Estimates from a network trained on simulations for materials that may not exist (not calculations):

formula  theory  specific interface energy γi [J m-2]
V2Ga5/InGaP2(110) Schottky contact  ML-r2SCAN  1.0
AuGa2/AlGaAs2(110) Schottky contact  ML-r2SCAN  0.8
Nb3Ga2/6H-SiC(0001) Schottky contact  ML-r2SCAN  2.2
CuAl2/H-terminated diamond(001) Schottky contact  ML-r2SCAN  1.5
Co on Ge(001)  ML-r2SCAN  1.7
Nb3In/GaN(0001) Schottky contact  ML-r2SCAN  0.3
TaB2/AlN(10-10) Schottky contact  ML-r2SCAN  2.3
ScSi on CdTe(001)  ML-r2SCAN  0.0
TaRh3/SiGe(110) Schottky contact  ML-r2SCAN  -0.2
TiSb on Si(110)  ML-r2SCAN  0.7
Hf2Pd/ZnTe(110) Schottky contact  ML-r2SCAN  0.5
NiAs2/BP(001) Schottky contact  ML-r2SCAN  1.2